Within ML-r2SCAN+rVV10, Al(111) on NbSi2(11−21) (C40 structure) (remark: this method failed a lab check) is found to have an interfacial work of separation of 2.53 J m⁻².
Within ML-r2SCAN+rVV10, Au (111)/anti-rutile-structured Ti2N (110) (remark: this method failed a lab check) is found to have an interfacial work of separation of 3.36 J m⁻².
Within ML-r2SCAN+rVV10, Fe(110) on VC(110) (rock salt structure) (remark: this method failed a lab check) is found to have an interfacial work of separation of 5.05 J m⁻².
Within ML-r2SCAN+rVV10, AgMg(110) on YF3(001) (β-YF3 structure) (remark: this method failed a lab check) is found to have an interfacial work of separation of 0.86 J m⁻².
Within ML-r2SCAN+rVV10, W (110)/α-MoB-structured MoB (112) (remark: this method failed a lab check) is found to have an interfacial work of separation of 5.29 J m⁻².
Within ML-r2SCAN+rVV10, Zr(0001) on V-ended SrVO3(001) (cubic perovskite structure) (remark: this method failed a lab check) is found to have an interfacial work of separation of 4.20 J m⁻².
Rh (001)/rhenium diboride-structured ReB2 (11−20) was studied in ML-r2SCAN+rVV10 (remark: this method failed a lab check), where its interfacial work of separation equals 5.65 J m⁻².
Within ML-r2SCAN+rVV10, Bi(0001) on Al-ended V2AlC(0001) (211 MAX structure) (remark: this method failed a lab check) is found to have an interfacial work of separation of 0.83 J m⁻².
Within ML-r2SCAN+rVV10, Nb(110) on BaO(001) (rock salt structure) (remark: this method failed a lab check) is found to have an interfacial work of separation of 1.26 J m⁻².
Within ML-r2SCAN+rVV10, Pb (001)/fluorite-structured CaF2 (110) (remark: this method failed a lab check) is found to have an interfacial work of separation of 0.30 J m⁻².
Pb (111)/TaN (10−11) (ε-TaN type) was studied in ML-r2SCAN+rVV10 (remark: this method failed a lab check), where its interfacial work of separation equals 1.48 J m⁻².
Within ML-r2SCAN+rVV10, CuZn (110)/monazite-structured LaPO4 (001) (remark: this method failed a lab check) is found to have an interfacial work of separation of 0.62 J m⁻².
Within ML-r2SCAN+rVV10, Au(111) on MgF2(101) (rutile structure) (remark: this method failed a lab check) is found to have an interfacial work of separation of 0.42 J m⁻².
Within ML-r2SCAN+rVV10, Ir (001)/Y-ended aluminium diboride-structured YB2 (11−21) (remark: this method failed a lab check) is found to have an interfacial work of separation of 4.28 J m⁻².
Mo (110)/ZrO2 (−111) (baddeleyite type) was studied in ML-r2SCAN+rVV10 (remark: this method failed a lab check), where its interfacial work of separation equals 1.85 J m⁻².
Cu (111)/scheelite-structured LiYF4 (112) was studied in ML-r2SCAN+rVV10 (remark: this method failed a lab check), where its interfacial work of separation equals 0.44 J m⁻².
Nb (110)/thortveitite-structured Y2Si2O7 (110) was studied in ML-r2SCAN+rVV10 (remark: this method failed a lab check), where its interfacial work of separation equals 1.40 J m⁻².
Within ML-r2SCAN+rVV10, CuAu (101)/γ-LiAlO2-structured LiAlO2 (100) (remark: this method failed a lab check) is found to have an interfacial work of separation of 0.55 J m⁻².
Within ML-r2SCAN+rVV10, W (110)/C (110) (diamond type) (remark: this method failed a lab check) is found to have an interfacial work of separation of 5.75 J m⁻².
Rh (001)/spinel-structured MgGa2O4 (001) was studied in ML-r2SCAN+rVV10 (remark: this method failed a lab check), where its interfacial work of separation equals 1.28 J m⁻².
Zn (0001)/Ta-ended ε-Fe2N-structured Ta2N (0001) was studied in ML-r2SCAN+rVV10 (remark: this method failed a lab check), where its interfacial work of separation equals 3.54 J m⁻².
Within ML-r2SCAN+rVV10, Pt (001)/MnP-structured NiGe (011) (remark: this method failed a lab check) is found to have an interfacial work of separation of 3.56 J m⁻².
Pb (111)/Hf-ended orthorhombic perovskite-structured SrHfO3 (010) was studied in ML-r2SCAN+rVV10 (remark: this method failed a lab check), where its interfacial work of separation equals 0.59 J m⁻².
Al (111)/TiO2-ended cubic perovskite-structured SrTiO3 (001) was studied in ML-r2SCAN+rVV10 (remark: this method failed a lab check), where its interfacial work of separation equals 1.32 J m⁻².
Fe (110)/lithiophosphate-structured Li3PO4 (010) was studied in ML-r2SCAN+rVV10 (remark: this method failed a lab check), where its interfacial work of separation equals 0.74 J m⁻².
Within ML-r2SCAN+rVV10, Sn(100) on SiC(11−20) (4H structure) (remark: this method failed a lab check) is found to have an interfacial work of separation of 1.58 J m⁻².
TiN(001) on Pt2Si(112) (ThH2 structure) was studied in ML-r2SCAN+rVV10 (remark: this method failed a lab check), where its interfacial work of separation equals 1.92 J m⁻².
Within ML-r2SCAN+rVV10, CuAu(101) on Pt2Si(112) (ThH2 structure) (remark: this method failed a lab check) is found to have an interfacial work of separation of 2.69 J m⁻².
Ni (001)/wurtzite-structured BeO (10−10) was studied in ML-r2SCAN+rVV10 (remark: this method failed a lab check), where its interfacial work of separation equals 1.08 J m⁻².
Within ML-r2SCAN+rVV10, Ag (111)/sinoite-structured Si2N2O (010) (remark: this method failed a lab check) is found to have an interfacial work of separation of 1.21 J m⁻².
Within ML-r2SCAN+rVV10, Os (0001)/litharge-structured PbO (001) (remark: this method failed a lab check) is found to have an interfacial work of separation of 1.07 J m⁻².
NiAl (110)/Ga2O3 (010) (β-gallia type) was studied in ML-r2SCAN+rVV10 (remark: this method failed a lab check), where its interfacial work of separation equals 2.10 J m⁻².